Zn4Ta8As7PO44 (space group P-31c, trigonal)
functional: ML-DFT-HSE06
electronic part of the relative permittivity (εel): 3.92

Rh3PdCo3Zn5V (space group P63/mmc, hexagonal)
functional: ML-DFT-r2SCAN
unscreened plasma frequency: 3.05 eV